Machine-learning estimates, not calculations

According to estimated DFT-HSE06, an As-for-N substitution next to a C-for-Al substitution (As_{N}–C_{Al}) in 2H-AlN has an Eb for (As_{N}–C_{Al})⁻³ from As_{N}⁰ + C_{Al}⁻³ (energy released on pairing) of 2.45 eV.

At the estimated DFT-HSE06 level, C on O's site next to Ge on Si's site in Si2N2O [Cmc21] shows an Eb for neutral pair from neutral constituents (energy released on pairing) of 0.37 eV.

According to surrogate DFT-HSE06, a B-for-Si substitution next to a Co interstitial defect (B_{Si}–Co_{i}) in 4H-SiC [P6_3mc, #186] has an Eb for (B_{Si}–Co_{i})⁰ from B_{Si}⁻¹ + Co_{i}⁺¹ (energy released on pairing) of 1.43 eV.

At the ML-DFT-HSE06 level, a N-for-O substitution next to a Fe interstitial defect (N_{O}–Fe_{i}) in HfSiO4 [I4_1/amd, #141] shows an Eb for (N_{O}–Fe_{i})⁺⁷ from N_{O}⁺⁴ + Fe_{i}⁺³ (energy released on pairing) of -2.58 eV.

According to ML-predicted DFT-HSE06, a B-for-La substitution next to a Fe-for-La substitution (B_{La}–Fe_{La}) in hexagonal La2O3 has an Eb for (B_{La}–Fe_{La})⁻⁴ from B_{La}⁻² + Fe_{La}⁻² (energy released on pairing) of 0.33 eV.

At the ML-estimated DFT-HSE06 level, a H interstitial defect next to a H interstitial defect (H_{i}–H_{i}) in MgO [Fm-3m, #225] shows an Eb for (H_{i}–H_{i})⁺² from H_{i}⁺¹ + H_{i}⁺¹ (energy released on pairing) of -0.08 eV.

At the ML-estimated DFT-HSE06 level, a F-for-O substitution next to a Na interstitial defect (F_{O}–Na_{i}) in quartz (SiO2) [P3_221, #154] shows an Eb for (F_{O}–Na_{i})⁻² from F_{O}⁻¹ + Na_{i}⁻¹ (energy released on pairing) of 0.1 eV.

According to estimated DFT-HSE06, Se on N's site next to a vacancy of Si in β-Si3N4 [P63/m] has an Eb for (Se_{N}–V_{Si})⁻¹ from Se_{N}⁺¹ + V_{Si}⁻² (energy released on pairing) of 4.24 eV.

At the surrogate DFT-HSE06 level, a Li-for-Ga substitution next to a Na interstitial defect (Li_{Ga}–Na_{i}) in monoclinic Ga2O3 shows an Eb for (Li_{Ga}–Na_{i})⁻¹ from Li_{Ga}⁻² + Na_{i}⁺¹ (energy released on pairing) of 1.63 eV.

According to estimated DFT-HSE06, a P-on-In antisite next to a Sr-for-In substitution (P_{In}–Sr_{In}) in cubic InP [F-43m, #216] has an Eb for EF at the CBM (energy released on pairing) of 0.43 eV.

At the ML-predicted DFT-HSE06 level, an Y-for-Zr substitution next to a K interstitial defect (Y_{Zr}–K_{i}) in m-ZrO2 shows an Eb for EF at midgap (energy released on pairing) of 0.33 eV.

According to ML-DFT-HSE06, W on Hf's site next to W on Hf's site in HfO2 [Pca21] has an Eb for (W_{Hf}–W_{Hf})⁻⁸ from W_{Hf}⁻⁴ + W_{Hf}⁻⁴ (energy released on pairing) of -0.95 eV.

According to surrogate DFT-HSE06, an In-for-Zn substitution next to a C interstitial defect (In_{Zn}–C_{i}) in zincite (ZnO) has an Eb for (In_{Zn}–C_{i})⁺² from In_{Zn}⁺¹ + C_{i}⁺¹ (energy released on pairing) of -0.56 eV.

According to ML-predicted DFT-HSE06, a Si-for-Ga substitution next to a Cl interstitial defect (Si_{Ga}–Cl_{i}) in hexagonal GaN has an Eb for EF at midgap (energy released on pairing) of -0.36 eV.

At the estimated DFT-HSE06 level, an As-for-Hf substitution next to a Sc-for-Hf substitution (As_{Hf}–Sc_{Hf}) in HfZrO4 [Pc, #7] (atomically ordered alloy) shows an Eb for neutral pair from neutral constituents (energy released on pairing) of 3.28 eV.

At the estimated DFT-HSE06 level, a Fe-for-Ga substitution next to a Te-for-As substitution (Fe_{Ga}–Te_{As}) in ZB GaAs shows an Eb for (Fe_{Ga}–Te_{As})⁺¹ from Fe_{Ga}⁰ + Te_{As}⁺¹ (energy released on pairing) of 0.2 eV.